1. Fe2Si2PtO8 (space group C2/c): ML-r2SCAN+U E_f -2.08 eV/atom